SmFPd (P3m1, #156) by ML-r2SCAN+rVV10 → interband imaginary permittivity ε″ at 1 eV 8
ScRu₂Ga (Fm3̄m, #225) by ML-DFT (r2SCAN) → interband imaginary permittivity ε″ at 1 eV 26
La₃SrIn₂ (P3̄m1, #164) by ML-DFT (r2SCAN) → interband imaginary permittivity ε″ at 1 eV 35
MgHfPdZn (F4̄3m, #216) by ML-DFT (r2SCAN) → interband imaginary permittivity ε″ at 1 eV 39
Sr₃B₅ (Fdd2, #43) by ML-DFT (r2SCAN) → interband imaginary permittivity ε″ at 1 eV 18
NiIr₂Bi (I4̄m2, #119) by ML-DFT (r2SCAN) → interband imaginary permittivity ε″ at 1 eV 43
Y3Ni2Rh4 (R-3m) by ML-DFT (r2SCAN) → interband imaginary permittivity ε″ at 1 eV 51
LaPd₂Zn₂ (I4/mmm, #139) by ML-DFT (r2SCAN) → interband imaginary permittivity ε″ at 1 eV 36
Sc2Rh3Ir3B4 (P2/m) by ML-DFT (r2SCAN) → interband imaginary permittivity ε″ at 1 eV 23
La4AgSeS2 (P2/m) by ML-r2SCAN+rVV10 → interband imaginary permittivity ε″ at 1 eV 27
NbRu₃Zn₂ (P4/mmm, #123) by ML-DFT (r2SCAN) → interband imaginary permittivity ε″ at 1 eV 25
CaY₂Ir₂ (I4/mmm, #139) by ML-DFT (r2SCAN) → interband imaginary permittivity ε″ at 1 eV 24
PdCu₅Sb₃ (Pmmn, #59) by ML-DFT (r2SCAN) → interband imaginary permittivity ε″ at 1 eV 45
Al₃In₂Ga₅Pt₂ (C2/m, #12) by ML-DFT (r2SCAN) → interband imaginary permittivity ε″ at 1 eV 60
LaSc₈Ga₄ (I4/mmm, #139) by ML-DFT (r2SCAN) → interband imaginary permittivity ε″ at 1 eV 36
Sc5Te (P-3) by ML-DFT (r2SCAN) → interband imaginary permittivity ε″ at 1 eV 30